Estimates for ideal, clean interfaces

Formula	Method	Work of separation [J/m²]
Pd(110) covered by FeB(001)	ML-r²SCAN+rVV10	3.84
Fm-3m CaF2(110) on Pm-3m BaSnO3(100)	ML-r²SCAN+rVV10	0.89